Properties predicted by machine learning for known or invented materials (not simulated directly):

formula; theory; remark; estimated Tauc bandgap Eg [eV]
amorphous P6Te50Se44; ML-r²SCAN with HSE06's shift; "a learned potential made the glass; this method failed a lab check"; 0.7
amorphous Mg54Ta46 oxide; ML-r²SCAN with HSE06's shift; "a learned potential made the glass; this method failed a lab check"; 5.0